Calculated results with some random noise added

Calculations on the hydrogen interstitial complexed with an oxygen interstitial in hafnium oxide (space group Pca21) with approximate HSE06 yield a transition level (-/3-) above Ev of 4.61 eV.